| Crystal | Theory | Mass density (ρ) [g/cm³] |
|---|---|---|
| amorphous gallium-arsenic-sulfur (10 at.% Ga, 49 at.% As and 41 at.% S) | an ML model of a learned potential | 3.66 |
| amorphous Si58Ta38Ti4 oxide | an ML model of a learned potential | 4.02 |
| amorphous gallium-germanium-tellurium-selenium (6 at.% Ga, 14 at.% Ge, 26 at.% Te and 54 at.% Se) | an ML model of a learned potential | 4.61 |
| a-Y₂₃.₁Si₁₆.₁O₄₈.₆N₁₂.₂ | an ML model of a learned potential | 4.30 |
| amorphous germanium-tellurium-selenium (32 at.% Ge, 47 at.% Te and 21 at.% Se) | an ML model of a learned potential | 4.94 |
| a-Si₁₇.₄Mg₁₄.₆Al₆.₃Y₁.₂O₆₀.₆ | an ML model of a learned potential | 2.70 |
| amorphous Ga89Ti7Al4 oxynitride with 28% N | an ML model of a learned potential | 4.36 |
| a-La₁₈.₉Si₁₈.₉O₅₄.₈N₇.₅ | an ML model of a learned potential | 4.70 |
| a-Mg₂₂.₁Ge₉.₉Ta₇.₅O₆₀.₆ | an ML model of a learned potential | 4.57 |
| amorphous antimony-selenium-sulfur (24 at.% Sb, 64 at.% Se and 12 at.% S) | an ML model of a learned potential | 4.69 |
| a-Y₁₉.₄La₈.₈Ta₈.₄O₆₃.₄ | an ML model of a learned potential | 5.98 |
| amorphous Ge24Ga7Se69 | an ML model of a learned potential | 4.04 |
| a-Si₂₄.₂Ta₁₁.₄O₄₀N₂₄.₅ | an ML model of a learned potential | 4.45 |
| amorphous germanium-antimony-selenium (11 at.% Ge, 45 at.% Sb and 44 at.% Se) | an ML model of a learned potential | 5.31 |
| amorphous gallium-arsenic-tellurium-selenium (11 at.% Ga, 18 at.% As, 28 at.% Te and 43 at.% Se) | an ML model of a learned potential | 4.85 |
| a-Si₁₈.₁Al₁₆.₈Y₆.₂O₃₅.₃N₂₃.₆ | an ML model of a learned potential | 3.29 |
| amorphous germanium-tellurium-selenium (25 at.% Ge, 26 at.% Te and 49 at.% Se) | an ML model of a learned potential | 4.43 |
| amorphous manganese-arsenic-sulfur (12 at.% Mn, 44 at.% As and 44 at.% S) | an ML model of a learned potential | 3.47 |
| amorphous Si86Ta14 oxide | an ML model of a learned potential | 2.88 |
| amorphous Sr71Si25La4 oxide | an ML model of a learned potential | 4.15 |
| amorphous Sb75La16Al9 oxide | an ML model of a learned potential | 4.71 |
| amorphous germanium-antimony-tellurium-selenium (10 at.% Ge, 13 at.% Sb, 63 at.% Te and 14 at.% Se) | an ML model of a learned potential | 5.50 |
| a-Si₂₆.₃Al₁₁.₈O₄₅.₂N₁₆.₇ | an ML model of a learned potential | 2.64 |
| a-Se₃S₇ | an ML model of a learned potential | 2.63 |